Surrogate-model predictions

formula, functional, remark, work of separation per unit area [J m⁻²]
fcc platinum(100) deposited on monoclinic titanium monoxide (20-1), surrogate r²SCAN+rVV10, -, 4.39
hexagonal aluminum diboride (0001) deposited on Ruddlesden-Popper Ba₂ZrS₄(001), surrogate r²SCAN+rVV10, this method failed a lab check: work of separation, 0.81
monoclinic niobium ditelluride (20-1) deposited on cubic sodium fluoride (100), surrogate r²SCAN+rVV10, this method failed a lab check: work of separation, 0.26
orthorhombic BaAg₂(011) deposited on rhombohedral NaScO₂(0001), surrogate r²SCAN+rVV10, this method failed a lab check: work of separation, 1.01
tetragonal silver gallium sulfide (101) deposited on cubic barium stannate (100), surrogate r²SCAN+rVV10, -, 1.13
tantalum nitride (10-10) (P-6m2) deposited on cubic lithium sulfide (110), surrogate r²SCAN+rVV10, this method failed a lab check: work of separation, 0.66
rhombohedral yttrium iodide (0001) deposited on monoclinic indium germanate (010), surrogate r²SCAN+rVV10, -, 0.33
cubic calcium fluoride (110) deposited on monoclinic magnesium metavanadate (10-1), surrogate r²SCAN+rVV10, -, 0.67
tetragonal copper indium diselenide (110) deposited on cubic rubidium hexachlorotellurate (110), surrogate r²SCAN+rVV10, -, 0.4
orthorhombic Ag₂BaSnSe₄(001) deposited on tetragonal Ba₂OTe(001), surrogate r²SCAN+rVV10, -, 0.4
oP₁₀-CrB₄(101) deposited on L12 NbRh₃(100), surrogate r²SCAN+rVV10, -, 5.01
hexagonal tungsten mononitride (10-12) deposited on hexagonal silicon nitride (10-10), surrogate r²SCAN+rVV10, this method failed a lab check: work of separation, 3.38